Crystal; Space group; System; Theory; Remark; Result
Zr₉Nb₂Ni₃N₄; C2/m; point defect V_N⁰, N-rich limit; ML-r2SCAN meta-GGA; -; formation energy E_f 4.22 eV
Sc₅Si₃ deposited on 6H-SiC(0001̄); -; -; ML-r2SCAN with HSE06 band edges; this method failed a lab check; electron injection barrier 0.94 eV